Values estimated by a neural network for possibly hypothetical materials

We ran ML-r2SCAN on monoclinic Rh4Sc2Zn3 (C2/m) and found that its colour CIELAB (L*) is 77.8. We ran ML-r2SCAN on rhombohedral AuIn2Sr (R3m) and found that its colour CIELAB (L*) is 80.4. We ran ML-r2SCAN on V2O (Pnnm) and found that its colour CIELAB (L*) is 79.2. We ran ML-r2SCAN on tetragonal AgAl4PtZr2 (I4mm) and found that its colour CIELAB (L*) is 77.7. When orthorhombic ORhU3 (Cmcm) is calculated with ML-r2SCAN, the colour CIELAB (L*) is 81.9. When tetragonal BaIn5Ir (P4/mmm) is calculated with ML-r2SCAN, the colour CIELAB (L*) is 82.8. We ran ML-r2SCAN on orthorhombic Co2Hf3Rh (Cmmm) and found that its colour CIELAB (L*) is 71.8. We ran ML-r2SCAN on tetragonal CuS2Sr (P4/nmm) and found that its colour CIELAB (L*) is 44.5. We ran ML-r2SCAN on orthorhombic AsPdPt3 (Cmcm) and found that its colour CIELAB (L*) is 79.9. We ran ML-r2SCAN on orthorhombic CuGe6Sc2 (Cmmm) and found that its colour CIELAB (L*) is 83.1. We ran ML-r2SCAN on ZrTiW4 (F-43m) and found that its colour CIELAB (L*) is 81.9. When cubic C3Co18Cr8Ir6O (Fm-3m) is calculated with ML-r2SCAN, the colour CIELAB (L*) is 82.4. We ran ML-r2SCAN on tetragonal GaIr3La (I4mm) and found that its colour CIELAB (L*) is 80.9. When rhombohedral IrSi3Ti4 (R-3m) is calculated with ML-r2SCAN, the colour CIELAB (L*) is 77.7. When SrNiCu2Ge4 (R-3m) is calculated with ML-r2SCAN, the colour CIELAB (L*) is 76.7. When hexagonal Au2BaSn3 (P6/mmm) is calculated with ML-r2SCAN, the colour CIELAB (L*) is 83.5. We ran ML-r2SCAN on hexagonal Co4GaMn2 (P6_3/mmc) and found that its colour CIELAB (L*) is 79.4. We ran ML-r2SCAN on Ag3TeAs2Pd2Pt (P4/mmm) and found that its colour CIELAB (L*) is 76.4. When monoclinic PdSrZnZr (C2/m) is calculated with ML-r2SCAN, the colour CIELAB (L*) is 77.5. When orthorhombic PdSe5V (Cmcm) is calculated with ML-r2SCAN+rVV10, the colour CIELAB (L*) is 76.0. When rhombohedral AgLa2Sc2SiZn2 (R3m) is calculated with ML-r2SCAN, the colour CIELAB (L*) is 78.2. When tetragonal Ga4Pd5Sc (P4/mmm) is calculated with ML-r2SCAN, the colour CIELAB (L*) is 75.7. We ran ML-r2SCAN on cubic Ir2PtTe4 (Fd-3m) and found that its colour CIELAB (L*) is 73.0. We ran ML-r2SCAN on hexagonal B2ORh3 (P6/mmm) and found that its colour CIELAB (L*) is 72.3.